Surrogate-model predictions

crystal & space group & system & functional & remark & result \\
\hline
monoclinic HfO2 & P21/c & hafnium vacancy next to a copper atom at an interstitial site & surrogate HSE06 & shallow levels aren't counted & transition level for +1/-1 relative to the VBM 1.42 eV \\
4H-carborundum & - & complex of a substitutional Re impurity at the C site and a substitutional vanadium impurity at the Si site & surrogate HSE06 & shallow levels aren't counted & ε(2+/1+) − E$_{v}$ 1.67 eV \\
wurtzite GaN & - & missing gallium atom next to a lithium interstitial & surrogate HSE06 & shallow levels aren't counted & -1/-2 thermodynamic level (from VBM) 1.47 eV \\
rutile GeO2 & - & interstitial Ge next to a Li_i interstitial & ML-estimated HSE06 & shallow levels aren't counted & thermodynamic charge transition level (+5/+3) from the valence band 1.83 eV \\
α-Al2O3 & - & complex of an interstitial Co atom and a single P atom replacing Al at nearest-neighbour separation & ML-estimated HSE06 & shallow levels aren't counted & ε(+1/-1) − E_V 5.43 eV \\